Machine-learning estimates, not calculations

o-HfO$_2$ (#29), complex formed by phosphorus on the hafnium site and carbon on the oxygen site
functional: surrogate HSE06 hybrid DFT
pair binding energy (($\mathrm{C_{O}}$-$\mathrm{P_{Hf}}$) (q = +3) from $\mathrm{C_{O}}$ (q = +2) + $\mathrm{P_{Hf}}$ (q = +1), > 0 is attractive): 2.6 eV

α-quartz SiO$_2$, complex formed by magnesium on the silicon site and calcium on the silicon site
functional: ML-HSE06 hybrid DFT
pair binding energy (neutral pair from neutral constituents, > 0 is attractive): 3.9 eV

diamond cubic Si, complex formed by lithium at an interstitial site and a substitutional boron impurity
functional: ML-HSE06 hybrid DFT
pair binding energy (neutral pair from neutral constituents, > 0 is attractive): 1.48 eV

4H-SiC, complex formed by a carbon-site vacancy and palladium on the silicon site
functional: ML-predicted HSE06 hybrid DFT
remark: shallow levels aren't counted
(+2/+1) CTL below the CBM: 2.95 eV

HfZrO4 (Pc), Al on Zr's site next to Ca on Zr's site, an ordered alloy
functional: surrogate HSE06 hybrid DFT
pair binding energy (Fermi level at the host's own trapped hole's level, > 0 is attractive): 1.39 eV

2H-MoS$_2$, complex formed by iron at an interstitial site and selenium on the sulfur site
functional: surrogate HSE06 hybrid DFT
pair binding energy (($\mathrm{Se_{S}}$-$\mathrm{Fe_{i}}$) (q = 0) from $\mathrm{Se_{S}}$ (q = 0) + $\mathrm{Fe_{i}}$ (q = 0), > 0 is attractive): -0.03 eV

monoclinic ZrO$_2$, complex formed by carbon at an interstitial site and magnesium on the zirconium site
functional: ML-HSE06 hybrid DFT
remark: shallow levels aren't counted
(+2/-1) CTL below the CBM: 1.86 eV

ZB InP, complex formed by sodium at an interstitial site and nitrogen on the phosphorus site
functional: ML-HSE06 hybrid DFT
pair binding energy (neutral pair from neutral constituents, > 0 is attractive): -0.01 eV

wurtzite GaN (P63mc), C on Ga's site next to Si on N's site
functional: ML-estimated HSE06 hybrid DFT
remark: shallow levels aren't counted
(+1/0) CTL above the VBM: 1.17 eV

rutile SnO$_2$ (#136), complex formed by manganese at an interstitial site and tungsten on the tin site
functional: ML-estimated HSE06 hybrid DFT
pair binding energy (neutral pair from neutral constituents, > 0 is attractive): 0.76 eV

θ-Al2O3 (C2/m), Sc on Al's site next to a vacancy of Al
functional: ML-predicted HSE06 hybrid DFT
pair binding energy (($\mathrm{Sc_{Al}}$-$\mathrm{V_{Al}}$) (q = +1) from $\mathrm{Sc_{Al}}$ (q = 0) + $\mathrm{V_{Al}}$ (q = +1), > 0 is attractive): -0.13 eV

β-Si$_3$N$_4$ (#176), complex formed by oxygen at an interstitial site and beryllium on the silicon site
functional: ML-predicted HSE06 hybrid DFT
pair binding energy (E$_F$ at the CBM, > 0 is attractive): -1.53 eV

c-In$_2$O$_3$, complex formed by zirconium on the indium site and selenium on the oxygen site
functional: surrogate HSE06 hybrid DFT
pair binding energy (E$_F$ at midgap, > 0 is attractive): -0.17 eV

diamond (C), complex formed by nitrogen at an interstitial site and lithium at an interstitial site
functional: ML-HSE06 hybrid DFT
pair binding energy (neutral pair from neutral constituents, > 0 is attractive): 4.91 eV

wurtzite ZnO, complex formed by the zinc self-interstitial and indium on the zinc site
functional: ML-predicted HSE06 hybrid DFT
pair binding energy (($\mathrm{In_{Zn}}$-$\mathrm{Zn_{i}}$) (q = +3) from $\mathrm{In_{Zn}}$ (q = +1) + $\mathrm{Zn_{i}}$ (q = +2), > 0 is attractive): -1.12 eV

BN (F-43m), S on N's site next to Zr on B's site
functional: ML-predicted HSE06 hybrid DFT
pair binding energy (($\mathrm{S_{N}}$-$\mathrm{Zr_{B}}$) (q = +2) from $\mathrm{S_{N}}$ (q = +1) + $\mathrm{Zr_{B}}$ (q = +1), > 0 is attractive): -1.21 eV

InGaZnO$_4$ (#10), complex formed by a zinc-on-gallium antisite defect and an oxygen-on-gallium antisite defect, atomically ordered alloy
functional: surrogate HSE06 hybrid DFT
pair binding energy (neutral pair from neutral constituents, > 0 is attractive): 2.25 eV

bixbyite Sc$_2$O$_3$, complex formed by chlorine at an interstitial site and chlorine on the oxygen site
functional: surrogate HSE06 hybrid DFT
remark: shallow levels aren't counted
(-1/-2) CTL above the VBM: 5.55 eV

β-Ga$_2$O$_3$, complex formed by manganese on the gallium site and magnesium on the gallium site
functional: ML-predicted HSE06 hybrid DFT
remark: shallow levels aren't counted
(0/-1) CTL above the VBM: 2.14 eV

hafnon (HfSiO$_4$), complex formed by titanium on the hafnium site and nitrogen on the oxygen site
functional: ML-HSE06 hybrid DFT
remark: shallow levels aren't counted
(0/-1) CTL above the VBM: 2.44 eV

zinc-blende GaAs (F-43m), C on Ga's site next to Se on As's site
functional: ML-estimated HSE06 hybrid DFT
pair binding energy (($\mathrm{C_{Ga}}$-$\mathrm{Se_{As}}$) (q = 0) from $\mathrm{C_{Ga}}$ (q = -1) + $\mathrm{Se_{As}}$ (q = +1), > 0 is attractive): 1.03 eV

TiO2 (P42/mnm), Te migration by the vacancy mechanism, rutile, on O's site, paired with a vacancy of O, charge +2
functional: ML-estimated r2SCAN meta-GGA
migration barrier: 2.08 eV

rhombohedral LaAlO$_3$, complex formed by phosphorus on the aluminum site and magnesium on the aluminum site
functional: ML-estimated HSE06 hybrid DFT
pair binding energy (($\mathrm{Mg_{Al}}$-$\mathrm{P_{Al}}$) (q = +1) from $\mathrm{Mg_{Al}}$ (q = -1) + $\mathrm{P_{Al}}$ (q = +2), > 0 is attractive): 0.44 eV

bulk 2H-WS$_2$, chromium diffusing interstitially, singly positive
functional: surrogate r2SCAN meta-GGA
migration barrier: 1.03 eV